| Compound | Symmetry | Functional | Interband ε2 (3 eV) |
|---|---|---|---|
| YBa4Au | F-43m | ML-r²SCAN | 4.06 |
| TaPdSn2 | P4/nmm | ML-r²SCAN | 16.9 |
| Ti2PtGa2 | C2/m, No. 12 | ML-r²SCAN | 13.2 |
| Y2Hf4InCoRu6 | P4/mmm, No. 123 | ML-r²SCAN | 16.2 |
| VPd6Au2 | P3m1, No. 156 | ML-r²SCAN | 13.0 |
| LiMgMn4As4 | I-4 | ML-r²SCAN | 9.7 |
| Cu2TaSi | P4/mmm, No. 123 | ML-r²SCAN | 16.8 |
| Mg6BiZn5 | Cmmm, No. 65 | ML-r²SCAN | 9.9 |
| BaSrZnGa2Pt | P63/mmc | ML-r2SCAN+rVV10 | 6.25 |
| Co2TaSe6 | Pm | ML-r2SCAN+rVV10 | 10.5 |
| La3Ru2Au4 | C2/m, No. 12 | ML-r²SCAN | 12.7 |
| Mg4Ag2In | R-3m, No. 166 | ML-r²SCAN | 5.93 |
| Np5Cr2Te2S4 | P4/nmm | ML-r2SCAN+rVV10 | 8.1 |
| K2Ir3Ge3 | Cmcm, No. 63 | ML-r²SCAN | 9.3 |
| Ca2Rh2Ge | C2/c, No. 15 | ML-r²SCAN | 10.8 |
| MgZrIrV | F-43m | ML-r²SCAN | 19.5 |
| Hf2TiSe | P63/mmc, No. 194 | ML-r²SCAN | 15.0 |
| YAu6Ga4 | P-6m2, No. 187 | ML-r²SCAN | 12.3 |
| V2YRu3 | P4/mmm | ML-r²SCAN | 27.0 |
| ONi8 | I4/mmm, No. 139 | ML-r²SCAN | 11.3 |
| SrSmSnBi2As | P21/m, No. 11 | ML-r2SCAN+rVV10 | 14.4 |
| V4ZnGeC2 | P-6m2, No. 187 | ML-r²SCAN | 13.6 |
| LaIrSi | P4/nmm | ML-r²SCAN | 12.2 |
| Sr3La4YB | P63/mmc | ML-r²SCAN | 6.22 |